# Approximate values from a learned model for known or invented materials (not first-principles results)

We ran ML-r²SCAN on Ni$_2$ZnSiSe$_4$ (Pmn2$_1$, orthorhombic) and found that its hole density of states mass is 2.4 m_e.
When Rb4BiOs2I8BrCl4 (P-1) is calculated with ML-r²SCAN+rVV10, the hole density of states mass is 4 m_e.